monoclinic Al$_3$Nb$_2$Mo$_4$C$_3$ [#15] / ML-DFT-r2SCAN / interconnect figure of merit ρλ 15 ×10⁻¹⁶ Ω m²